Machine-learning estimates, not calculations

## Au(100) on a CaB2O4(001) substrate
ML-r2SCAN+rVV10 results
remark: this method failed a lab check: work of separation
work of separation: 0.5 J/m²

## Bi(0001) on WB(112) (α-MoB structure)
ML-r2SCAN+rVV10 results
remark: this method has passed no lab check, and failed one on pairs that react
work of separation: 1 J/m²

## Cu3Au(111) on La2SiO5(−101) (X1 oxyorthosilicate structure)
ML-r2SCAN+rVV10 results
remark: this method failed a lab check: a work of adhesion's change between two substrates
work of separation: 0.9 J/m²

## Al(111) on a Rb2PbCl6(110) substrate
ML-r2SCAN+rVV10 results
remark: this method failed a lab check: work of separation
work of separation: 1.2 J/m²

## Nb2AlC(0001) on a CoGe2(110) substrate
ML-r2SCAN+rVV10 results
work of separation: 4.2 J/m²

## Hf3AlN(021) on a Co2AlSi2(0001) substrate
ML-r2SCAN+rVV10 results
work of separation: 3.9 J/m²

## Fm-3m Co(111) on P63mc KSnAs(10-10)
ML-r2SCAN+rVV10 results
remark: this method failed a lab check: work of separation
work of separation: 1.4 J/m²

## In(110) on a ScRh3(111) substrate
ML-r2SCAN+rVV10 results
work of separation: 2.9 J/m²

## BaAg5(0001) on a ScAlO3(110) substrate
ML-r2SCAN+rVV10 results
remark: this method failed a lab check: work of separation
work of separation: 1.1 J/m²

## NbSe2(0001) on a LiRhO2(10-14) substrate
ML-r2SCAN+rVV10 results
remark: this method failed a lab check: work of separation
work of separation: 1.1 J/m²

## Pt(001) on NiSi2(110) (fluorite structure)
ML-r2SCAN+rVV10 results
remark: this method has passed no lab check, and failed one on pairs that react
work of separation: 4.4 J/m²

## P42/mnm TiO2(100) on C2/m Ga4GeO8(001)
ML-r2SCAN+rVV10 results
work of separation: 1.5 J/m²